# Values estimated by a neural network for real and hypothetical materials (not calculations)

Q: What does ML-DFT (r2SCAN) give for Ra$_5$Ca in Cmmm?
A: The ε″(633 nm) is 8.9.

Task: estimate the ML-DFT (r2SCAN) result for Dy$_2$TiInC in P4/mmm.
Answer: ε″(633 nm) 20.6

Q: What does ML-DFT (r2SCAN) give for LuNi$_2$ in P6$_3$/mmc?
A: The ε″(633 nm) is 25.3.

Q: What does ML-DFT (r2SCAN) give for NiAl2Rh9 in P4/mmm?
A: The ε″(633 nm) is 30.0.

Task: estimate the ML-DFT (r2SCAN) result for Zr$_3$W in Imm2.
Answer: ε″(633 nm) 21.9

Task: estimate the ML-DFT (r2SCAN) result for Ca3Zn8Pd6Au17 in Pmm2.
Answer: ε″(633 nm) 12.8

Task: estimate the ML-DFT (r2SCAN) result for RhZn$_8$ in C2/m.
Answer: ε″(633 nm) 23.6

Q: What does ML-DFT (r2SCAN) give for Au$_4$Ag$_3$ in Cm?
A: The ε″(633 nm) is 3.1.

Q: What does ML-DFT (r2SCAN) give for La$_{10}$Sm$_3$Zn$_2$ in Cmme?
A: The ε″(633 nm) is 22.7.

Task: estimate the ML-DFT (r2SCAN) result for NiCuAuZn in Pmmm.
Answer: ε″(633 nm) 20.7

Q: What does ML-DFT (r2SCAN) give for CrSe$_2$Fe$_6$ in P$\bar{3}$m1?
A: The ε″(633 nm) is 20.9.

Q: What does ML-DFT (r2SCAN) give for Zr$_5$AgHg$_2$ in I4/mcm?
A: The ε″(633 nm) is 15.5.

Task: estimate the ML-DFT (r2SCAN) result for YMn2Pt2C (yttrium manganese platinum carbide) in No. 123.
Answer: ε″(633 nm) 18.0

Q: What does ML-DFT (r2SCAN) give for Y4Ge5Si2 in P2/m?
A: The ε″(633 nm) is 22.8.

Q: What does ML-DFT (r2SCAN) give for ScMgIn in P-62m?
A: The ε″(633 nm) is 23.7.

Task: estimate the ML-DFT (r2SCAN) result for ZnIr$_5$Au$_6$ in Cmmm.
Answer: ε″(633 nm) 25.4